Estimated by a model fitted to DFT

surrogate r2SCAN+rVV10 run on Cu2CdGeTe4(001) [I-42m] on an InGaSb2(001) [P-4m2] [zincblende (100)] substrate finished: work of interfacial separation = 0.76 J/m²
surrogate r2SCAN+rVV10 run on Ni3C(11-23) [R-3c] on a HfSi2(001) [Cmcm] substrate finished: work of interfacial separation = 3.91 J/m²
surrogate r2SCAN+rVV10 run on Ni3C(10-14) [R-3c] on a LaRh2(111) [Fd-3m] substrate finished: work of interfacial separation = 3.31 J/m²
surrogate r2SCAN+rVV10 run on Mg2SiO4(100) [Pnma] on a Zn2SnO4(001) [Imma] [spinel (100)] substrate finished: work of interfacial separation = 1.88 J/m²
surrogate r2SCAN+rVV10 run on TiB2(0001) [P6/mmm] on a LaRhO3(110) [Pnma] substrate (remark: this method failed a lab check: work of separation) finished: work of interfacial separation = 5.01 J/m²
surrogate r2SCAN+rVV10 run on KI(100) [Fm-3m] on a Pb3O4(100) [Pbam] substrate finished: work of interfacial separation = 0.36 J/m²
surrogate r2SCAN+rVV10 run on Hf3Ge2(111) [P4/mbm] on a MgGeP2(110) [I-42d] substrate (remark: this method failed a lab check: work of separation) finished: work of interfacial separation = 2.8 J/m²
surrogate r2SCAN+rVV10 run on OsAs2(010) [Pnnm] on a HfO2(111) [Fm-3m] substrate finished: work of interfacial separation = 0.79 J/m²
surrogate r2SCAN+rVV10 run on V3B2(201) [P4/mbm] on a BaTiO3(110) [P4mm] substrate (remark: this method failed a lab check: work of separation) finished: work of interfacial separation = 2.29 J/m²
surrogate r2SCAN+rVV10 run on ThRh3(100) [Pm-3m] on a NaHF2(01-12) [R-3m] substrate (remark: this method failed a lab check: work of separation) finished: work of interfacial separation = 0.44 J/m²
surrogate r2SCAN+rVV10 run on Fd-3m LaNi2(111) on R-3m PdCoO2(01-12) finished: work of interfacial separation = 2.71 J/m²
surrogate r2SCAN+rVV10 run on AuSn(10-10) [P6_3/mmc] on a Rh2P(111) [Fm-3m] substrate finished: work of interfacial separation = 1.92 J/m²
surrogate r2SCAN+rVV10 run on Si(100) [Fd-3m] on a NaCl(110) [Fm-3m] substrate finished: work of interfacial separation = 0.52 J/m²
surrogate r2SCAN+rVV10 run on Nb3Se4(10-10) [P6_3/m] on a Cr2O3(01-12) [R-3c] substrate (remark: this method failed a lab check: work of separation) finished: work of interfacial separation = 1.62 J/m²
surrogate r2SCAN+rVV10 run on V3Sb(110) [Pm-3n] on a CuAl(001) [C2/m] substrate finished: work of interfacial separation = 4.23 J/m²
surrogate r2SCAN+rVV10 run on Fd-3m Ti2C(111) on R3m InSe(0001) (remark: this method failed a lab check: work of separation) finished: work of interfacial separation = 2.66 J/m²
surrogate r2SCAN+rVV10 run on P4/mmm PdHg(101) on Cmc21 Si2N2O(110) (remark: this method failed a lab check: work of separation) finished: work of interfacial separation = 1.28 J/m²
surrogate r2SCAN+rVV10 run on Im-3m K(111) on Fm-3m ZrO2(111) (remark: this method failed a lab check: work of separation) finished: work of interfacial separation = 0.61 J/m²
surrogate r2SCAN+rVV10 run on InGaO3(10-12) [P6_3/mmc] on a PbTe(100) [Fm-3m] substrate finished: work of interfacial separation = 0.67 J/m²
surrogate r2SCAN+rVV10 run on Cs2HgO2(101) [I4/mmm] on a TlAgTe(001) [Pnma] substrate finished: work of interfacial separation = 0.43 J/m²
surrogate r2SCAN+rVV10 run on P-3m1 TiSe2(0001) on R-3m CuCrO2(1-102) (remark: this method failed a lab check: work of separation) finished: work of interfacial separation = 0.56 J/m²
surrogate r2SCAN+rVV10 run on Mg3Sb2(0001) [P-3m1] on a CaSnO3(0001) [R-3] substrate finished: work of interfacial separation = 1.12 J/m²
surrogate r2SCAN+rVV10 run on RuAl(100) [Pm-3m] on a La2O2Te(103) [I4/mmm] substrate (remark: this method failed a lab check: work of separation) finished: work of interfacial separation = 2.09 J/m²
surrogate r2SCAN+rVV10 run on Au(111) [Fm-3m] on a NiSb2(110) [Pnnm] substrate finished: work of interfacial separation = 1.96 J/m²
surrogate r2SCAN+rVV10 run on Hf(0001) on VSi2(11−21) (C40 structure) (remark: this method has passed no lab check, and failed one on pairs that react) finished: work of separation (WoS) = 4.15 J/m²
surrogate r2SCAN+rVV10 run on Cu2CdSnTe4(001) [I-42m] on a SiC(100) [F-43m] substrate finished: work of interfacial separation = 2.57 J/m²
surrogate r2SCAN+rVV10 run on TiRe(111) [Pm-3m] on a CaPtF6(01-12) [R-3] substrate (remark: this method failed a lab check: work of separation) finished: work of interfacial separation = 4.76 J/m²
surrogate r2SCAN+rVV10 run on CdSe(110) [F-43m] on a CuScS2(11-20) [P3m1] substrate finished: work of interfacial separation = 0.54 J/m²
surrogate r2SCAN+rVV10 run on film of Fe(110) on BaO(110) (remark: this method failed a lab check: a work of adhesion's change between two substrates) finished: work of separation (WoS) = 1.27 J/m²
surrogate r2SCAN+rVV10 run on ZrIr3(111) [Pm-3m] on a PdSb2(100) [Pa-3] substrate finished: work of interfacial separation = 2.57 J/m²
surrogate r2SCAN+rVV10 run on TaB2(10-11) [P6/mmm] on a RbGeI3(100) [Pm-3m] substrate (remark: this method failed a lab check: work of separation) finished: work of interfacial separation = 0.67 J/m²
surrogate r2SCAN+rVV10 run on SiTe2(0001) [P-3m1] on a Mg(10-10) [P6_3/mmc] substrate finished: work of interfacial separation = 1.16 J/m²